Ti₄InSiC₂ in I4/m, No. 87
functional: ML-r²SCAN
interband ε2 (5 eV): 11.0

Ca₂Zn₃Ga in Cm, No. 8
functional: ML-r²SCAN
interband ε2 (5 eV): 4.81

Rh11Ga3 in Amm2
functional: ML-r²SCAN
interband ε2 (5 eV): 6.46

La3Pt in Pmmn
functional: ML-r²SCAN
interband ε2 (5 eV): 6.41

TiMgIn₄ in I4/mcm, No. 140
functional: ML-r²SCAN
interband ε2 (5 eV): 5.04

Yb₆Sc₃Ga₄Fe₂₃ in Fm3̄m, No. 225
functional: ML-r²SCAN
interband ε2 (5 eV): 6.38

TiFeNbZn in Pmmm, No. 47
functional: ML-r²SCAN
interband ε2 (5 eV): 8.9

Ni₉P₄₀Ru₂Rh₃Au₆ in Pmm2, No. 25
functional: ML-r²SCAN
interband ε2 (5 eV): 11.3

Fe₆ScO₈ in Fm3̄m, No. 225
functional: ML-r²SCAN
interband ε2 (5 eV): 3.10

Sr2Au3In4Bi in P-4m2
functional: ML-r²SCAN
interband ε2 (5 eV): 4.69

ScRhP₂ in Cmcm, No. 63
functional: ML-r²SCAN
interband ε2 (5 eV): 9.7

BaPd₄In₂Ge in R3̄m, No. 166
functional: ML-r²SCAN
interband ε2 (5 eV): 5.31